Q: What does ML-r2SCAN+rVV10 give for MgCa<sub>2</sub>As<sub>2</sub> (P1, triclinic) (remark: without LO-TO splitting)?
A: The highest phonon wavenumber at q = 0 (without LO–TO splitting) is 309 cm^-1.

Q: What does ML-HSE06 with spin–orbit coupling give for InP/Al0.125Ga0.875As on GaAs(001) (remark: this method failed a lab check)?
A: The VBM of InP relative to Al<sub>0.125</sub>Ga<sub>0.875</sub>As is -0.22 eV.

Task: estimate the ML-r2SCAN+rVV10 with HSE06 band edges result for CuAu(101) on KCl(110) (rock salt structure).
Answer: electron injection barrier 2.98 eV

Q: What does ML-r2SCANh give for NaCdAlTe<sub>3</sub> (C222, orthorhombic) (remark: without LO-TO splitting)?
A: The highest phonon wavenumber at q = 0 (without LO–TO splitting) is 335 cm^-1.

Task: estimate the ML model of a dielectric-dependent hybrid with spin–orbit coupling result for the NaSbO<sub>3</sub>/PbTi<sub>0.75</sub>Hf<sub>0.25</sub>O<sub>3</sub> interface grown on LaAlO<sub>3</sub>(001) (remark: this method failed a lab check).
Answer: CBM of PbHf<sub>0.25</sub>Ti<sub>0.75</sub>O<sub>3</sub> relative to NaSbO<sub>3</sub> 0.62 eV

Q: What does ML-r2SCAN+rVV10 give for bilayer Ta<sub>2</sub>PdTe<sub>6</sub> (remark: this method failed a lab check)?
A: The work of separation is 0.352 J m-2.

Q: What does ML-HSE06 with spin–orbit coupling give for the Mg<sub>0.625</sub>Hg<sub>0.375</sub>Te/AlSb interface grown on In<sub>0.625</sub>Ga<sub>0.375</sub>Sb(001) (remark: this method failed a lab check)?
A: The VBM of Hg<sub>0.375</sub>Mg<sub>0.625</sub>Te relative to AlSb is -0.61 eV.

Q: What does ML-r2SCAN+rVV10 give for Fm-3m SrO (100) on top of Fm-3m PbS (100) (remark: this method failed a lab check)?
A: The work of separation is 0.61 J m-2.

Q: What does ML-DFT-HSE06 give for a magnesium interstitial in magnesium scandium sulfide (R3, rhombohedral) (remark: further charges may be stable)?
A: The (+1/0) thermodynamic transition level above the valence band edge is 2.65 eV.

Q: What does ML-r2SCAN+rVV10 give for Tl (10-10)/1L-ZrS<sub>3</sub>?
A: The unrelaxed work of separation W<sub>sep</sub> is 0.43 J m-2.

Q: What does ML-r2SCAN+rVV10 give for Tl<sub>6</sub>Sn<sub>2</sub>Ge<sub>4</sub>S<sub>15</sub> (C2/c, monoclinic)?
A: The elastic shear modulus is 10.8 GPa.

Q: What does ML-r2SCAN and r2SCAN+rVV10 give for Cd4GeSe6 (Cc)?
A: The static k value is 11.0.

Task: estimate the ML-r2SCAN+U result for Fe<sub>3</sub>Ni<sub>3</sub>Hg<sub>4</sub>W<sub>2</sub>O<sub>16</sub> (P2, monoclinic).
Answer: effective mass of electrons 0.83 mₑ

Q: What does ML-DFT-r2SCAN give for FrIn<sub>3</sub>Cr<sub>2</sub>O<sub>8</sub>(OH)<sub>6</sub> (R-3m, rhombohedral) (remark: without LO-TO splitting)?
A: The highest phonon wavenumber at q = 0 (without LO–TO splitting) is 3613 cm^-1.

Q: What does ML-r2SCAN+rVV10 with HSE06 band edges give for Ca<sub>2</sub>N/1L-BiOBr (remark: this method failed a lab check)?
A: The electron injection barrier is -0.67 eV.

Q: What does ML-DFT-r2SCAN give for a Pd<sub>3</sub>Ni gate on amorphous Al<sub>2</sub>O<sub>3</sub> (remark: a learned potential made the glass)?
A: The unrelaxed work of separation is 1.22 J m-2.

Task: estimate the ML-DFT-HSE06 result for a-Si<sub>0.42</sub>Al<sub>0.39</sub>Mg<sub>0.19</sub>O<sub>1.615</sub> (remark: a learned potential made the glass).
Answer: estimated electronic gap counting tail states 5.44 eV

Q: What does ML-DFT-r2SCAN give for the Rb–Ga exchange defect in RbGaS<sub>2</sub> (Pc, monoclinic) (charge: 0)?
A: The formation energy of a close antisite pair is 3.65 eV.

Task: estimate the ML-r2SCAN+rVV10 result for a-Te<sub>0.55</sub>Ba<sub>0.45</sub>O<sub>1.55</sub> (remark: a learned potential made the glass).
Answer: gravimetric density 5.28 g/cm³

Q: What does ML-DFT-r2SCAN give for the (001) surface plane of Na<sub>3</sub>GdPdBr<sub>4</sub>Cl<sub>5</sub> (C2/c, monoclinic)?
A: The specific surface energy is 0.16 J m-2.

Q: What does ML-DFT-r2SCAN give for Be<sub>5</sub>OSe<sub>4</sub> (I-4m2, tetragonal)?
A: The clamped-ion permittivity ε<sub>∞</sub> computed with the r2SCAN functional is 5.26.

Task: estimate the ML-r2SCAN+rVV10 result for a-Si<sub>0.57</sub>Hf<sub>0.43</sub>O<sub>2</sub> (remark: a learned potential made the glass).
Answer: gravimetric density 5.00 g/cm³

Q: What does ML-r2SCAN+rVV10 with HSE06 band edges give for Pd(111) on SiC(11−20) (4H structure)?
A: The electron injection barrier is 1.77 eV.

Q: What does ML-DFT-r2SCAN give for Lu<sub>3</sub>Si<sub>2</sub>GeMo<sub>5</sub> (P-3m1, trigonal)?
A: The K<sub>0</sub> is 153 GPa.

Q: What does ML-DFT-r2SCAN give for MgSe (F-43m)?
A: The mean linear CTE at 300 K is 5.9 ppm/K.

Task: estimate the ML-r2SCAN+rVV10 result for a-La<sub>0.83</sub>Zr<sub>0.17</sub>O<sub>x</sub>N<sub>y</sub> (N/(N+O) = 0.14) (remark: a learned potential made the glass).
Answer: Young's modulus 81 GPa

Task: estimate the ML-r2SCAN+rVV10 result for a-Ag<sub>26</sub>S<sub>65</sub>Sb<sub>9</sub> (remark: a learned potential made the glass).
Answer: formation energy 0.00 eV per atom

Task: estimate the ML-DFT-HSE06 result for the (110) surface plane of SrSb<sub>2</sub>O<sub>4</sub> (C2/m, monoclinic) (from the bulk band edges).
Answer: ionization potential 5.80 eV

Q: What does ML-DFT-r2SCAN give for Ba<sub>2</sub>Ga<sub>6</sub>CuNi<sub>2</sub>Ir (Pca2<sub>1</sub>, orthorhombic)?
A: The elastic shear modulus is 33.7 GPa.

Task: estimate the ML-DFT-r2SCAN result for Ce<sub>2</sub>OS (P4/nmm, tetragonal).
Answer: K<sub>0</sub> 77 GPa

Task: estimate the ML-DFT-r2SCAN result for VSb2 on H-terminated diamond(001).
Answer: γ<sub>int</sub> 0.91 J m-2

Task: estimate the ML-RPBE result for the (011) surface plane of Sc<sub>3</sub>In<sub>3</sub>Se<sub>4</sub>S<sub>2</sub> (Cmcm, orthorhombic).
Answer: E<sub>ads</sub>(C) from RPBE 4.29 eV